Crystal; Space group; Case; Functional; Remark; Result
LaAlF6; Fm-3m; (331) facet, from the bulk band edges; ML-r²SCAN; -; ionization potential 10.05 eV
Ta3NbMn2; P4/mmm; (113) surface; ML-r²SCAN; -; DFT-r2SCAN H2O adsorption energy -0.89 eV
Ag6AuIn; P4/mmm; (111) facet; ML-r²SCAN; -; surface energy per unit area 0.92 J/m^2
V; P6/mmm; dilute Sb solute; ML-r²SCAN; -; solution energy E_sol (elemental solute reference) -0.83 eV
Rh6Ge5; I4/mmm; -; ML-r²SCAN; -; compression modulus 188 GPa
amorphous Ga41As17Te42; -; -; ML-r2SCAN+D3; a learned potential made the glass; estimated Eg (without band tails) 1.39 eV
Ti4Al14N4O18F; Imm2; -; ML-r²SCAN; -; compression modulus 179 GPa
CoSi contact on ZnSe(001); -; -; ML-r²SCAN; -; energy per unit interface area 2.07 J/m^2